{"compound": "a-Al14.2Si13.4Ta7.1Mg4.7O40.6N20", "method": "ML-DFT (r2SCAN)", "remark": "a learned potential made the glass", "zero-frequency dielectric constant": 10.1}
{"compound": "amorphous silicon phosphorus boron oxide (Si0.73P0.21B0.06O2.075)", "method": "ML-DFT (r2SCAN)", "remark": "a learned potential made the glass", "zero-frequency dielectric constant": 3.98}
{"compound": "amorphous Ge78Mo12Ti10", "method": "ML-DFT (r2SCAN)", "remark": "a learned potential made the glass", "zero-frequency dielectric constant": 22.9}
{"compound": "amorphous zinc tungsten gallium oxide (Zn0.59W0.24Ga0.17O1.565)", "method": "ML-DFT (r2SCAN)", "remark": "a learned potential made the glass", "zero-frequency dielectric constant": 12.3}
{"compound": "a-In-Al-Sn-O (cation ratio In:Al:Sn = 86:7:7)", "method": "ML-DFT (r2SCAN)", "remark": "a learned potential made the glass", "zero-frequency dielectric constant": 15.7}
{"compound": "a-B-Al-Zr-O (cation ratio B:Al:Zr = 86:12:2)", "method": "ML-DFT (r2SCAN)", "remark": "a learned potential made the glass", "zero-frequency dielectric constant": 3.95}
{"compound": "amorphous sodium lanthanum silicon oxide (Na0.48La0.28Si0.24O1.14)", "method": "ML-DFT (r2SCAN)", "remark": "a learned potential made the glass", "zero-frequency dielectric constant": 12.4}
{"compound": "amorphous phosphorus silicon yttrium oxide (P0.71Si0.17Y0.12O2.295)", "method": "ML-DFT (r2SCAN)", "remark": "a learned potential made the glass", "zero-frequency dielectric constant": 5.37}
{"compound": "a-(In0.83La0.17)2O3", "method": "ML-DFT (r2SCAN)", "remark": "a learned potential made the glass", "zero-frequency dielectric constant": 17.5}
{"compound": "a-Sb-Se-Ga (40 at.% Se and 4 at.% Ga, balance Sb)", "method": "ML-DFT (r2SCAN)", "remark": "a learned potential made the glass", "zero-frequency dielectric constant": 34.7}
{"compound": "amorphous indium silicon gallium titanium oxide (Si/(In+Si+Ga+Ti) = 0.26, Ga/(In+Si+Ga+Ti) = 0.23, Ti/(In+Si+Ga+Ti) = 0.12)", "method": "ML-DFT (r2SCAN)", "remark": "a learned potential made the glass", "zero-frequency dielectric constant": 11.8}
{"compound": "a-Si0.205B0.489N0.307:H (12 at.% H, ρ = 1.845 g/cm³)", "method": "ML-DFT (r2SCAN)", "remark": "a learned potential made the glass", "zero-frequency dielectric constant": 8.2}
{"compound": "amorphous tantalum hafnium aluminum oxide (Ta0.44Hf0.28Al0.28O2.08)", "method": "ML-DFT (r2SCAN)", "remark": "a learned potential made the glass", "zero-frequency dielectric constant": 15.3}
{"compound": "amorphous silicon boron germanium oxide (Si0.6B0.27Ge0.13O1.865)", "method": "ML-DFT (r2SCAN)", "remark": "a learned potential made the glass", "zero-frequency dielectric constant": 3.88}
{"compound": "amorphous In45La38Zr17 oxide", "method": "ML-DFT (r2SCAN)", "remark": "a learned potential made the glass", "zero-frequency dielectric constant": 21.1}
{"compound": "amorphous Nb45Hf32Al23 oxide", "method": "ML-DFT (r2SCAN)", "remark": "a learned potential made the glass", "zero-frequency dielectric constant": 17.4}
{"compound": "a-Se-As-Sn (30 at.% As and 8 at.% Sn, balance Se)", "method": "ML-DFT (r2SCAN)", "remark": "a learned potential made the glass", "zero-frequency dielectric constant": 12.3}
{"compound": "amorphous Si65Fe35 oxynitride with 17% N", "method": "ML-DFT (r2SCAN)", "remark": "a learned potential made the glass", "zero-frequency dielectric constant": 6.78}
{"compound": "a-Si32P7O20.1N40.9", "method": "ML-DFT (r2SCAN)", "remark": "a learned potential made the glass", "zero-frequency dielectric constant": 7.11}
{"compound": "amorphous Si92B5Zr3 oxynitride with 25% N", "method": "ML-DFT (r2SCAN)", "remark": "a learned potential made the glass", "zero-frequency dielectric constant": 5.03}
{"compound": "amorphous gallium germanium oxide (Ga0.58Ge0.42O1.71)", "method": "ML-DFT (r2SCAN)", "remark": "a learned potential made the glass", "zero-frequency dielectric constant": 9.7}
{"compound": "amorphous Te68Ni32 oxide", "method": "ML-DFT (r2SCAN)", "remark": "a learned potential made the glass", "zero-frequency dielectric constant": 18.1}
{"compound": "a-S-In-Te (40 at.% In and 12 at.% Te, balance S)", "method": "ML-DFT (r2SCAN)", "remark": "a learned potential made the glass", "zero-frequency dielectric constant": 18.4}
{"compound": "a-Si3S", "method": "ML-DFT (r2SCAN)", "remark": "a learned potential made the glass", "zero-frequency dielectric constant": 10.9}